| Compound | Method | Remark | Young's modulus [GPa] |
|---|---|---|---|
| amorphous Si74Al16Y10 oxynitride with 25% N | ML-r2SCAN+rVV10 | a learned potential made the glass | 116 |
| non-crystalline Al0.7Ba0.12Y0.1Si0.08O1.48 | ML-r2SCAN+rVV10 | a learned potential made the glass | 104 |
| amorphous Si57Sb43 oxide | ML-r2SCAN+rVV10 | a learned potential made the glass | 61 |
| non-crystalline Se0.31Sb0.29Sn0.22Ge0.18 | ML-r2SCAN+rVV10 | a learned potential made the glass | 33.2 |
| amorphous B29Te67Se4 | ML-r2SCAN+rVV10 | a learned potential made the glass | 22.5 |
| amorphous Zr84Cu16 | ML-DFT (r2SCAN) | a learned potential made the glass; the modulus is about 15% above a fully relaxed glass's | 65 |
| non-crystalline Ge0.47Te0.35In0.18 | ML-r2SCAN+rVV10 | a learned potential made the glass | 41.5 |
| non-crystalline silicon-carbon-hydrogen (53 at.% Si, 16 at.% C and 31 at.% H, mass density 2.307 g cm⁻³) | ML-r2SCAN+rVV10 | a learned potential made the glass | 113 |
| non-crystalline S0.53Sb0.33Se0.14 | ML-r2SCAN+rVV10 | a learned potential made the glass | 20.0 |
| amorphous Zn70W15Ge15 oxide | ML-r2SCAN+rVV10 | a learned potential made the glass | 75 |
| amorphous N62Co38 at 2.624 g/cm³ | ML-r2SCAN+rVV10 | a learned potential made the glass | 191 |
| non-crystalline Ta0.49Ti0.35Si0.16O2.25 | ML-r2SCAN+rVV10 | a learned potential made the glass | 91 |
| amorphous Te14Se86 | ML-r2SCAN+rVV10 | a learned potential made the glass | 12.9 |
| amorphous Si46N12H22C20 at 2.176 g/cm³ | ML-r2SCAN+rVV10 | a learned potential made the glass | 115 |
| amorphous Ti73Si16Ba11 oxide | ML-r2SCAN+rVV10 | a learned potential made the glass | 95 |
| non-crystalline Se0.62In0.26Sn0.12 | ML-r2SCAN+rVV10 | a learned potential made the glass | 31.4 |
| amorphous Zr94Ta6 oxide | ML-r2SCAN+rVV10 | a learned potential made the glass | 138 |
| non-crystalline InZnGaOx (In:Zn:Ga = 71:23:6) | ML-r2SCAN+rVV10 | a learned potential made the glass | 106 |
| non-crystalline Ge0.89Ba0.11O1.89 | ML-r2SCAN+rVV10 | a learned potential made the glass | 50.5 |
| a-Ga0.69Hf0.16B0.15 | ML-DFT (r2SCAN) | a learned potential made the glass; the modulus is about 15% above a fully relaxed glass's | 94 |
| non-crystalline In0.41Sn0.24Ga0.22Ge0.13O1.69 | ML-r2SCAN+rVV10 | a learned potential made the glass | 110 |
| non-crystalline Si0.83P0.11Y0.06O2.02 | ML-r2SCAN+rVV10 | a learned potential made the glass | 64 |
| amorphous Fe49P38Ni13 | ML-DFT (r2SCAN) | a learned potential made the glass; the modulus is about 15% above a fully relaxed glass's | 149 |
| non-crystalline P0.93Ge0.07O2.46 | ML-r2SCAN+rVV10 | a learned potential made the glass | 55 |